Estimates for ideal, clean interfaces

ML-predicted r2SCAN+rVV10 predicts that anti-ThCr2Si2-type Gd2BiO2(101) with a hexagonal Ti(0001) overlayer has a work of separation of 2.92 J/m².

ML-predicted r2SCAN+rVV10 gives Fd-3m HfW2(100) on R-3m Ti5Al2C3(0001) a work of separation of 4.32 J/m².